Estimates, from a fitted model

For each compound: ML-estimated static dielectric constant ε(0); ML-estimated volume per atom [Å³ per atom]; ML-estimated compression modulus [GPa]; ML-estimated thermal conductivity [W/(m K)]
Pb0.73Sn0.27Te 442, 32.8, 40.7, 1.79
Li3.12P0.95S0.05O4 6.0, 9.84, 69, 3.27
EuSr2AsO6 15.9, 13.98, 120, 3.35
Ca4LuB3O10 10.2, 12.31, 105, 2.57
F0.05Cl0.95O 3.77, 20.4, 7.9, 1.74
In3SBr13 7.0, 33.6, 11.5, 0.58
BiYbO3 30.2, 14.50, 105, 2.38
K0.198Na0.792TiO2 15.2, 11.47, 111, 3.08
EuTiNbO6 33.8, 12.20, 160, 2.88
Ba2Eu3B14BrO27 7.9, 11.45, 86, 4.50
Ca0.77Sr0.23MnO3 36.2, 10.62, 179, 2.61
ZnPb(FeS3)2 18.1, 21.0, 44.2, 1.77
Ti3Al2CuO10 21.0, 10.53, 166, 2.80
LiV0.18P2.82PbO9 12.5, 12.76, 53, 1.73
Sn0.8Hf0.2O2 14.4, 11.88, 211, 24.5
Ba4Si3O10 11.7, 16.03, 77, 1.99